Q: What does ML-r2SCAN+rVV10 give for Ce3LaRb4Te8 (space group P1)?
A: The ΔEf is -1.66 eV/atom.

Task: estimate the ML-r2SCAN with HSE06 band edges result for interstitial Mg in MgAl2O4 (space group Fd-3m) (in the growth that favours it most) (remark: further charges may be stable).
Answer: formation energy with the Fermi level at midgap 1.74 eV

Task: estimate the ML-r2SCAN+rVV10 result for AlIrMn (space group Pnma).
Answer: ΔEf -0.69 eV/atom

Q: What does ML-HSE06 give for B2WO6 (space group P4_2/mnm)?
A: The estimated bandgap is 2.97 eV.

Q: What does ML-r2SCAN+rVV10 give for FrAsS3 (space group Immm) (remark: without LO-TO splitting)?
A: The highest optical phonon frequency at Γ is 483 cm-1.

Q: What does ML-HSE06 + SOC give for the Si0.53125Ge0.46875/Ge0.96875Sn0.03125 heterojunction grown on Si0.5Ge0.5(001) (remark: this method failed a lab check)?
A: The valence band offset (first layer relative to the second layer) is -0.62 eV.

Q: What does ML-r2SCAN give for Au2Sn2AgGa2Y4 (space group P-4m2)?
A: The ΔEf is -0.77 eV/atom.

Task: estimate the ML-r2SCAN+rVV10 with HSE06 band edges result for the Nb (110)/monoclinic Ga2O3 (100) contact (remark: this method failed a lab check).
Answer: electron Schottky barrier 0.06 eV

Q: What does ML-r2SCAN give for a (100)-oriented surface of NaZnSO4F (space group Pnma) (from the bulk band edges)?
A: The VBM depth below vacuum is 7.69 eV.

Q: What does ML-r2SCAN give for CaAg6Sn2 (space group P4/mmm)?
A: The estimated bandgap is 0.00 eV.

Q: What does ML-r2SCAN give for a dilute Nb solute in W (space group Im-3m)?
A: The enthalpy of solution from the pure element is -0.31 eV.

Q: What does ML-HSE06 give for a (001)-oriented surface of PbGa4O8 (space group C2/m) (from the bulk band edges)?
A: The VBM depth below vacuum is 9.05 eV.

Q: What does ML-r2SCAN give for Sn8BeLa16Ca7O48 (space group P1)?
A: The shear modulus is 58 GPa.

Q: What does ML-r2SCAN give for a (111)-oriented surface of InAuPtZr (space group F-43m)?
A: The work function φ is 4.65 eV.

Q: What does ML-HSE06 give for WAlBaLiO6 (space group P31c)?
A: The estimated bandgap is 4.53 eV.

Task: estimate the ML-r2SCAN with HSE06's shift result for non-crystalline Se-Ge-Te (30 at.% Ge and 16 at.% Te, balance Se) (remark: a learned potential made the glass; this method failed a lab check).
Answer: estimated optical band gap Eg from the Tauc plot 1.24 eV

Q: What does ML-r2SCAN give for a (11-20)-oriented surface of InSc2 (space group P6_3/mmc)?
A: The work function φ is 3.81 eV.

Task: estimate the ML-r2SCAN+rVV10 result for SnO monolayer supported on Nb (110).
Answer: unrelaxed work of adhesion 1.57 J/m^2

Q: What does ML-r2SCAN+rVV10 give for non-crystalline Se-S-Sb (29 at.% S and 27 at.% Sb, balance Se) (remark: a learned potential made the glass)?
A: The Young's modulus E is 18.1 GPa.

Q: What does ML-r2SCAN give for Mg7CuTe8 (space group Fm-3m)?
A: The bulk modulus B is 51.2 GPa.

Task: estimate the ML-r2SCAN+rVV10 result for bilayer MgB2Te6 (remark: this method failed a lab check).
Answer: work of adhesion 0.290 J/m^2

Task: estimate the ML model of a dielectric-dependent hybrid + SOC result for the β-AlGaO3/β-Al0.25In0.25Ga1.5O3 heterojunction grown on β-Al1.5In0.25Ga0.25O3(−201) (remark: this method failed a lab check).
Answer: conduction band offset (second layer relative to the first layer) -0.78 eV

Task: estimate the ML-r2SCAN+rVV10 result for a (010)-oriented surface of PtK2S2 (space group Immm) (from the bulk band edges).
Answer: VBM depth below vacuum 5.10 eV

Q: What does ML-r2SCAN+rVV10 with HSE06 band edges give for P-3m1 Nd2O2Se(01-11) on R-3 MnTiO3(0001) (remark: 4f levels left out)?
A: The valence band offset (film relative to the substrate) is 0.69 eV.

Q: What does ML-r2SCAN give for a (001)-oriented surface of NpPaO6 (space group I4/mmm)?
A: The surface energy is 0.49 J/m^2.

Q: What does ML-r2SCAN with HSE06 band edges give for MoPt2Si3 deposited on ZnO (0001) (remark: this method failed a lab check)?
A: The electron Schottky barrier is -0.69 eV.

Task: estimate the ML-r2SCAN result for Rh12Sb3Ge (space group P4/mmm).
Answer: estimated bandgap 0.00 eV

Task: estimate the ML-r2SCAN+rVV10 result for MgGa2Se3Te (space group P1).
Answer: mh* 0.83 m₀

Task: estimate the ML-r2SCAN result for MoMg3N4 (space group Cm).
Answer: ε_inf 5.12

Q: What does ML-r2SCAN give for Sr2Si2P3 (space group C2/m) (at 300 K)?
A: The isotopically pure κph is 3.9 W/(m·K).

Q: What does ML-HSE06 give for Rb6Na3Ca4Pa3Te13S3 (space group Pm)?
A: The estimated bandgap is 1.71 eV.

Q: What does ML-r2SCAN give for RuO2 deposited on 4H-SiC (000-1)?
A: The interfacial energy per unit area (γ_int) is -3.48 J/m^2.